Machine-learning estimates, not calculations

| Crystal | Symmetry | Case | Theory | Remark | Result |
|---|---|---|---|---|---|
| monoclinic HfO2 | P21/c | extra, interstitial Cu atom next to an extra, interstitial Li atom | estimated HSE06 | shallow levels aren't counted | +4/+3 level relative to the VBM 0.46 eV |
| diamond cubic silicon | - | complex of a vanadium interstitial defect and Sn on a lattice site | ML-hybrid DFT (HSE06) | shallow levels aren't counted | (+/0) thermodynamic transition level above the valence band edge 1.02 eV |
| beta-Ga2O3 | - | Ni on Ga's site next to Sc on Ga's site | ML-estimated HSE06 | shallow levels aren't counted | transition level above valence band (+1/0) 1.08 eV |
| HfSiO4 | I41/amd | silver replacing a silicon atom paired with fluorine on the oxygen site | surrogate HSE06 | shallow levels aren't counted | 0/-1 charge-state transition energy above the VBM 1.73 eV |
| monoclinic ZrO2 | P21/c | Cl on O's site next to Te on O's site | ML-predicted HSE06 | shallow levels aren't counted | energy of the +3/+1 transition above the valence band top 1.83 eV |
| θ-Al2O3 | C2/m | silicon on the aluminum site paired with an iron interstitial | ML-predicted HSE06 | shallow levels aren't counted | ε(+3/+2) above the valence band maximum 1.56 eV |
| zinc-blende InP | - | Li atom occupying an In site paired with a Li atom at an interstitial site | ML-predicted HSE06 | shallow levels aren't counted | transition level above valence band (0/-1) 0.02 eV |
| zinc-blende ZnSe | - | Ga at a site normally held by Zn and one C atom in place of a host Se atom side by side | ML-predicted HSE06 | shallow levels aren't counted | position of the +1/0 level above the VBM 0.11 eV |